Approximate values from a learned model for real and hypothetical materials

## Ca$_{12}$Bi$_{4}$S$_{3}$Se [Im$\bar{3}$m]
ML-r²SCAN+rVV10 results
volume: 29.2 Å³/atom

## La2NiGa3 [Cm]
ML-r2SCAN results
formation energy with spin-orbit coupling: -0.64 eV/atom